Estimates for ideal, clean interfaces

formula & functional & remark & work of separation [J/m²] \\
\hline
orthorhombic perovskite NaMgF$_3$ (010) with a bcc K (100) overlayer & ML-r²SCAN+rVV10 & this method failed a lab check: work of separation & 0.33 \\
triclinic CaGe$_2$O$_5$ (010) with a cubic ZrMo$_2$ (111) overlayer & ML-r²SCAN+rVV10 & this method failed a lab check: work of separation & 2.67 \\